Estimates, from a fitted model

# ML-estimated bandgap [electron volts]; ML-estimated average atomic volume [Å³]; ML-estimated bulk modulus K [GPa]; ML-estimated formation enthalpy [eV per atom]
Ag3 As4 K4 Sm1 Zn1: 0.9 26.4 37 -0.61
Ag1 O7 Sn1 Y3: 3.8 13.52 140 -3.0
Cs2 S3 Sn1: 3.0 35.8 16 -1.2
O0.97F0.03: 3.6 13.94 5.4 0.11
GdH2N0.97Br0.03O5: 4.8 10.25 57 -1.6
Ga4 K2 Te7: 1.4 33.3 19 -0.68
Cu3.76Tl0.24FeGe2S7: 1.6 18.98 76 -0.48
ZnS0.6O0.4: 3.0 16.43 100 -1.3